Machine-learning estimates, not calculations

Compound & Functional & Remark & Result \\
\hline
cubic RhSi (110)/orthorhombic Sc₂S₃ (001) & estimated r2SCAN+rVV10 & this method failed a lab check: work of separation & work of separation (WoS) 0.9 J m⁻² \\
hexagonal Ta₃AlC₂ (0001)/hexagonal GaS (0001) & estimated r2SCAN+rVV10 & this method failed a lab check: work of separation & work of separation (WoS) 1.5 J m⁻² \\
orthorhombic Rb₂ZnCl₄ (010)/rhombohedral RbTbS₂ (101̄4) & estimated r2SCAN+rVV10 & - & work of separation (WoS) 0.3 J m⁻² \\
P63/mmc Tc(0001) on Pm-3m LaSn3(111) & estimated r2SCAN+rVV10 & - & work of separation (WoS) 2.8 J m⁻² \\
Ti (0001)–CdF₂ (111) (fluorite structure) interface & estimated r2SCAN+rVV10 & this method failed a lab check: a work of adhesion's change between two substrates & interfacial cleavage energy 3.2 J m⁻² \\
chalcopyrite-type CuPN₂ (101)/rhombohedral NaRhO₂ (101̄4) & estimated r2SCAN+rVV10 & - & work of separation (WoS) 1.4 J m⁻² \\
orthorhombic BaAg₂ (121)/δ-NbN (100) & estimated r2SCAN+rVV10 & - & work of separation (WoS) 1.2 J m⁻² \\
hexagonal C (0001)/tetragonal CuMnAs (100) & estimated r2SCAN+rVV10 & - & work of separation (WoS) 0.4 J m⁻² \\